Calculated results with some random noise added

When sulfur substituting for carbon in diamond is calculated with approximate HSE06, the charge transition level (0/-1) below the conduction band minimum is -0.03 eV.